| crystal | functional | remark | work of separation W_sep [J m-2] |
|---|---|---|---|
| Ir (001) on a S-ended Ti2SC (0001) substrate | ML-r2SCAN+rVV10 | this method failed a lab check | 2.8 |
| Ag(111) on IrO2(100) (rutile structure) | ML-r2SCAN+rVV10 | this method failed a lab check | 1.8 |
| Cd (0001) on a Ta2C (01−12) substrate | ML-r2SCAN+rVV10 | this method failed a lab check | 2.5 |
| Au (001) on a Ti-ended Ti2SnC (0001) substrate | ML-r2SCAN+rVV10 | this method failed a lab check | 4.5 |
| Mo (110) on a WO3 (001) substrate | ML-r2SCAN+rVV10 | this method failed a lab check | 1.9 |
| Pd(111) on La2O3(0001) (A-type sesquioxide structure) | ML-r2SCAN+rVV10 | this method failed a lab check | 1.3 |
| Rh (001) on a TiN (110) substrate | ML-r2SCAN+rVV10 | this method failed a lab check | 4.1 |
| Sc(0001) on Sn-ended Ti2SnC(0001) (211 MAX structure) | ML-r2SCAN+rVV10 | this method failed a lab check | 3.1 |